Estimates only: a machine-learned model predicted what each named method would give, and no value below is a calculation or measurement. Some random noise has been added.

In this work, the trap binding energy (last interstitial only, all species neutral, positive if trapped) for the complex formed when a single Ti interstitial joins a dopant-vacancy complex of composition Se4V in Si (Fd-3m) at the surrogate HSE06 level is 0.4 eV.
As for the Ag(111)/rutile-type RuO2(110) stack with 6.8 atoms of H per square nanometre between the layers (remark: this method has passed no lab check, and failed one on pairs that react), the work of separation with surrogate r2SCAN+rVV10 comes out at about 1.1 J/m2.
Checked the surrogate r2SCAN solute segregation energy (energy with the dopant at its preferred interface site less that with it in the semiconductor) for an interstitial Al atom at the buried interface of YSb-covered Ge(001) (remark: an idealized interface) and got -2.4 eV.
System: an interstitial Pt atom and an extra O atom between lattice sites on neighbouring sites in SiGe; functional: surrogate HSE06; pairing energy (isolated neutral defects minus neutral pair, positive if bound): about 0.7 eV.
At the surrogate r2SCAN+rVV10 level, the relaxed adhesion energy (work per area to split the interface, minimized over which surface keeps the impurity) for the In(101)/Ti-ended Ti5Si3(0001) (Mn5Si3 structure) interface after the addition of C at an areal density of 6.3 nm^-2 (remark: this method has passed no lab check, and failed one on pairs that react) is 1.7 J/m².
Based on surrogate r2SCAN, the interfacial work of separation (both surfaces relaxed, impurity retained by the one that binds it more strongly) for the Pd(001)/PtCoO2(11-20) (delafossite structure) stack with C impurities at 8.1e14 cm⁻² between the layers (remark: not checked against measurements) is estimated at 1.4 J/m2.
The surrogate HSE06 prediction for the trap binding energy (last interstitial only, all species neutral, positive if trapped) of interstitial Nb held at the C3V cluster in silicon is about 4.24 eV.
Turning to the Pd_i defect at an interface site in the NiSi/SiGe(001) stack (remark: an idealized interface), the surrogate r2SCAN segregation energy (best interface site versus semiconductor bulk, negative values favour pile-up) amounts to -1.6 eV.
In this work, the binding energy for a single Zr atom replacing Si and the Hf_i defect in adjacent positions in the Si lattice (remark: all defects neutral) at the surrogate HSE06 level is 1.1 eV.
The pair binding energy obtained with surrogate HSE06 for interstitial Ru in the first coordination shell of Te substituting for S in ZnS (F-43m) (remark: all defects neutral) is 0.20 eV.
Evaluating the minimum segregation energy (interface minus semiconductor interior, at the most favourable site) for one Li atom in an interstitial position at the Pd/SiGe(001) interface (remark: an idealized interface) with surrogate r2SCAN gives about -0.5 eV.
As for a film of Sn(100) on spinel-type ZnAl2O4(001) with a sheet density of 6.9e14 N atoms per cm² at the interface (remark: this method failed a lab check: a work of adhesion's change between two substrates), the relaxed film-substrate work of separation with surrogate r2SCAN+rVV10 comes out at about 0.95 J/m2.
